Estimates, from a fitted model

Each compound, then its ML-estimated electron effective mass [m₀]
K3AlN2 | 0.351
In0.62Ga0.38P | 0.097
KLiIBr | 0.356
Mg1.8Cd0.2Si | 0.388
Tl0.8K0.2Se | 0.348
Sm0.4Gd0.6ScO3 | 3.62
In1.1Cu0.3625Sn0.45Cd1.0875O4 | 0.275
Cd3InGaO6 | 0.198
Bi2C3O6 | 2.91
BaS2.85Se0.15 [#113] | 0.82
LaLi0.04Na0.96O2 | 0.64
Cs6Tb4H3Br18Cl3 | 1.84
VPS | 0.87
MgFeAsS5 | 5.1
Ba5HfSn6S13 | 0.59
RbLi2P | 0.288
AlAs0.4Sb0.6 | 0.377
K11Hg2B3Sb2P6 | 0.54
InGa0.55Fe0.45ZnO4 | 0.88
Li8ZrBi2Br2O8 | 0.61
Zn7Cr2Cd3Se13 | 0.406
Cd1.0925In1.7Co0.0575Sn0.15O4 | 0.224
MgSi2 | 0.324
La2NiS4 | 1.21
Pb0.5Sn0.5Se | 0.077
Dy3BS3O3 | 0.66
Li3As0.5Sb0.5 | 0.356
Sr0.99La0.01SnO3 | 0.378
bismuth selenochloride (BiSeCl) | 0.382
Tl0.99Cu0.01Se | 0.286
copper(I) fluoride (CuF) | 0.68
InSb0.66P0.34 [F-43m] | 0.0250